Compound & Symmetry & Functional & Elastic shear modulus [GPa] \\
\hline
yttrium fluoroselenide & P4/nmm, #129 & ML-r2SCAN & 53 \\